Estimated by a model fitted to DFT

According to surrogate HSE06, a complex of Ba incorporated on the Hf sublattice and a C interstitial defect in m-HfO2 has a binding energy (positive if they attract) (Ba_Hf(-2) + C_i(+2) → Ba_Hf–C_i(0)) of 1.95 eV.

According to ML-predicted HSE06, a complex of a Cr interstitial defect and a Ni interstitial defect in rhombohedral perovskite LaAlO3 has a binding energy (positive if they attract) (Cr_i(+1) + Ni_i(+1) → Cr_i–Ni_i(+2)) of 0.34 eV.

According to estimated HSE06, a complex of a vacancy and a N interstitial defect in c-Si has a binding energy (positive if they attract) (between neutral defects) of 2.83 eV.

At the ML-estimated r²SCAN level, P-vacancy-assisted migration of P-site C in zinc blende GaP (neutral) shows a migration barrier of 2.62 eV.

At the surrogate HSE06 level, Te on Sb's site next to interstitial F in zinc-blende GaSb [F-43m] shows a binding energy (positive if they attract) (Te_Sb(+1) + F_i(-1) → Te_Sb–F_i(0)) of 0.41 eV.

At the estimated HSE06 level, a complex of a missing O atom and a H interstitial defect in alpha-quartz SiO2 shows a binding energy (positive if they attract) (v_O(0) + H_i(+1) → v_O–H_i(+1)) of 0.99 eV.

According to surrogate r²SCAN, vanadium migration by the interstitial mechanism in Cu2O [Pn-3m] (cuprite, charge +4) has a migration barrier of 0.82 eV.

At the surrogate r²SCAN level, Ti diffusing interstitially in 4H-SiC (neutral) shows a migration barrier of 2.66 eV.

According to ML-estimated HSE06, a complex of Ca incorporated on the Si sublattice and W incorporated on the Si sublattice in ZrSiO4 [I4_1/amd] (remark: shallow levels aren't counted) has a transition level above valence band (+3/+2) of 0.19 eV.

According to surrogate HSE06, a complex of Be incorporated on the W sublattice and Re incorporated on the W sublattice in 2H-WSe2 [P6_3/mmc] (remark: shallow levels aren't counted) has a transition level above valence band (-2/-3) of 1 eV.

At the ML-HSE06 level, a complex of a Cu interstitial defect and a Fe interstitial defect in alpha-Al2O3 (remark: shallow levels aren't counted) shows a transition level above valence band (+5/+4) of 1.05 eV.

According to ML-HSE06, a complex of Ge incorporated on the Ga sublattice and a Be interstitial defect in wurtzite GaN has a binding energy (positive if they attract) (Fermi level at the conduction band's bottom) of 0 eV.

According to ML-HSE06, a complex of Al incorporated on the Y sublattice and a K interstitial defect in cubic Y2O3 [Ia-3] (remark: shallow levels aren't counted) has a transition level above valence band (+1/0) of 5.05 eV.

At the ML-estimated HSE06 level, a complex of Mo incorporated on the In sublattice and Mo incorporated on the In sublattice in CuAu-I ordered In0.5Ga0.5As (ordered alloy structure) (remark: shallow levels aren't counted) shows a transition level above valence band (+2/+1) of 0.25 eV.

According to estimated HSE06, Mo diffusing interstitially in zinc blende BAs (+2 charge state) has a migration barrier of 2.36 eV.

At the estimated HSE06 level, Re on Ga's site next to Zn on Ga's site in beta-Ga2O3 [C2/m] shows a binding energy (positive if they attract) (between neutral defects) of 3.14 eV.